# Predictions of a model fitted to DFT for possibly hypothetical materials

## crystalline HfTiN2 on amorphous ZrO2 with 2 O/nm² between them
ML-r2SCAN results
remark: a learned potential made the glass; this method failed a lab check
effective gate work function φm,eff: 3.87 eV

## Cu₃NbO₄ [I23]
ML-r2SCAN results
modulus of rigidity: 14.4 GPa